Rough figures, taken from calculations and perturbed at random.

Note that the approximate HSE06 metastable Ec − ε(-3/-2) for C substituting for O adjacent to N substituting for O in α-quartz SiO2 (remark: C_O–N_O(-3) may not be converged) is about 1.7 eV.
At the approximate HSE06 level, the Em along [0 0 1] for K_i diffusion in ordered ferroelectric ZrHfO4 (1+ charge state) is about 1.61 eV.
Checked the approximate r2SCAN dopant energy at the interface relative to that in bulk In0.5Al0.5As for the B-on-Al or B-on-In substitutional defect at the interface of In0.5Al0.5As on (001) InP (1.43×10¹⁴ per cm²) and got -0.2 eV.
In approximate r2SCAN+rVV10 with HSE06 band edges, the valence band offset Ev(SrHfO3) − Ev(HgCdTe2) associated with the SrHfO3(001)/HgCdTe2(100) [zincblende (110)] heterojunction is about -2.83 eV.
Result for the W Σ9(114) GB doped interstitially with O at site 1 (cell enlarged by a factor of 2), approximate r2SCAN (Ansatz, on a learned potential's structure, grain ang: 15, mesh ang: 32, relaxed ang: 11) level, E_seg per defect: about -2.62 eV.
